Neural-network predictions for known or invented materials (not simulated directly)

Within ML-DFT-r2SCAN, LiAl5S8 (P-42m) is found to have a predicted band gap Eg of 2.96 eV.
Within ML-r2SCAN+rVV10 with HSE06 band edges, a Fm-3m Pt(111) contact on R-3m RbNdO2(10-14) (remark: this method failed a lab check; 4f levels left out) is found to have an n-type Schottky barrier height of 2.68 eV.
amorphous Si59H27C14 at 2.000 g/cm³ was studied in ML-r2SCAN+rVV10 (remark: a learned potential made the glass), where its Young's modulus equals 81 GPa.
Within ML-r2SCAN+rVV10, Zn6Ga3Ag2Sb3S18(011) (P222, #16) (from the bulk band edges) is found to have a VBM depth below vacuum of 5.92 eV.
NaLuS2 (R-3m) was studied in ML-DFT-HSE06, where its high-frequency relative permittivity equals 4.65.
Within ML-HSE06 with spin-orbit coupling where it matters, averaged at 300 K, over all directions, Hg3OCl4 (Cc, #9) is found to have an avg. mh* at the HSE06 level of 3.01 mₑ.
Within ML-DFT-r2SCAN, Ca4ZnRu2Se2O15 (C2/c, #15) is found to have a r2SCAN electronic dielectric constant of 5.11.
a GaN channel with a Si0.9Ho0.1O1.19N0.51 dielectric was studied in ML-r2SCAN with hybrid band edges (remark: a learned potential made the glass; this method failed a lab check; 4f levels left out), where its conduction-edge offset (insulator relative to the semiconductor) equals 3.16 eV.